W₃Rh gate electrode on amorphous HfSiO₄
functional: ML-r²SCAN
remark: a learned potential made the glass; this method failed a lab check
WF_eff: 4.40 eV

OsPb on amorphous Al2O3
functional: ML-r²SCAN
remark: a learned potential made the glass; this method failed a lab check
WF_eff: 4.12 eV

crystalline HfSiN2 on amorphous Al2O3
functional: ML-r²SCAN
remark: a learned potential made the glass; this method failed a lab check
WF_eff: 4.29 eV

Cu3Au on amorphous HfO2
functional: ML-r²SCAN
remark: a learned potential made the glass; this method failed a lab check
WF_eff: 4.22 eV

crystalline Ni3Ti on amorphous Al2O3 with 7 O/nm² between them
functional: ML-r²SCAN
remark: a learned potential made the glass; this method failed a lab check
WF_eff: 4.84 eV

AgMn gate electrode on amorphous ZrO₂
functional: ML-r²SCAN
remark: a learned potential made the glass; this method failed a lab check
WF_eff: 3.99 eV

CuPt gate electrode on amorphous ZrO₂
functional: ML-r²SCAN
remark: a learned potential made the glass; this method failed a lab check
WF_eff: 4.75 eV

crystalline Nb₃Mg gate electrode on amorphous Al₂O₃, interfacial oxygen 4.5 nm⁻²
functional: ML-r²SCAN
remark: a learned potential made the glass; this method failed a lab check
WF_eff: 3.75 eV

crystalline Ti₃Ag gate electrode on amorphous HfO₂
functional: ML-r²SCAN
remark: a learned potential made the glass; this method failed a lab check
WF_eff: 3.65 eV

Fe₃W gate electrode on amorphous ZrO₂
functional: ML-r²SCAN
remark: a learned potential made the glass; this method failed a lab check
WF_eff: 4.24 eV

Co₃Sc gate electrode on amorphous ZrO₂, interfacial oxygen 2 nm⁻²
functional: ML-r²SCAN
remark: a learned potential made the glass; this method failed a lab check
WF_eff: 3.82 eV

crystalline Ti₃TaC₄ gate electrode on amorphous ZrO₂, interfacial oxygen 2 nm⁻²
functional: ML-r²SCAN
remark: a learned potential made the glass; this method failed a lab check
WF_eff: 4.00 eV